Machine-learned estimates follow: all values approximate what the named method would give, and none is a calculation or measurement. Some random noise has been added.

For reference, the ML-DFT-HSE06 association energy for neutral defects (energy cost of separating the pair) for a Sb_O-Auᵢ pair in rutile TiO₂ (No. 136) is about 0.2 eV.
Here the E_b for neutral defects (energy cost of separating the pair) for H on Sb's site next to Si on Sb's site in zinc-blende GaSb (F-43m) is given by ML-DFT-HSE06 as 0.72 eV.
The entry for a nearest-neighbor H$_{\mathrm{Se}}$–Sb$_{\mathrm{Se}}$ pair in 2H-WSe$_{2}$ records the ML-DFT-HSE06 association energy for neutral pair from neutral constituents (energy released on pairing) as 0.8 eV.
Estimated E_bind (isolated defects minus complex) for neutral pair from neutral constituents for a substitutional calcium impurity at the gallium site complexed with a substitutional phosphorus impurity at the nitrogen site in wurtzite GaN (ML-DFT-HSE06): about 0.07 eV.
Entry for substitutional Se complexed with substitutional Ag in diamond (carbon): ML-DFT-HSE06 pairing energy (> 0 is attractive) for neutral pair from neutral constituents = 2.57 eV.
Applied to the Br_S substitutional defect with one selenium atom in place of a host S atom as its nearest neighbour in monolayer MoS₂, ML-DFT-HSE06 gives the defect binding energy (pair and separate parts all uncharged, positive means bound) as 0.94 eV.
Modelling antimony replacing gallium next to zinc replacing gallium (SbGa–ZnGa) in gallium arsenide GaAs with ML-DFT-HSE06, one finds that the binding energy of the complex for neutral pair from neutral constituents (energy released on pairing) is 1.7 eV.
The ML-DFT-HSE06 functional places the complex binding energy for neutral defects (> 0 is attractive) for the selenium–sulfur complex (Se_O–Sᵢ) in B4 zinc monoxide at about -0.5 eV.
For Mg at the Zr position adjacent to the Pd interstitial (Mg_Zr–Pdᵢ) in zircon (ZrSiO₄), the binding energy (positive if they attract) (between neutral defects) expected from ML-DFT-HSE06 is 6.2 eV.
Here the E$_{b}$ (neutral pair from neutral constituents, positive = bound) for a vacancy of Te next to Si on Cd's site in zinc-blende CdTe (F-43m) is given by ML-DFT-HSE06 as about 1.1 eV.
Note that the ML-DFT-HSE06 binding energy Eb (neutral defects, positive = bound) for the Mo–Mn complex (Mo_i–Mn_i) in gallium(III) antimonide (GaSb) is about 2.34 eV.
ML-DFT-HSE06 predicts the neutral-pair binding energy (positive when the pair is more stable than its separate neutral parts) for monolayer MoS₂ containing one bismuth atom in place of a host S atom and substitutional chromium on the Mo site as nearest neighbours to be 0.51 eV.
Our ML-DFT-HSE06 estimate of the binding energy (neutral pair relative to its separate neutral parts, positive if bound) for substitutional antimony on the Mo site and indium occupying one Mo site in adjacent positions in the monolayer MoSe₂ lattice is 0.98 eV.
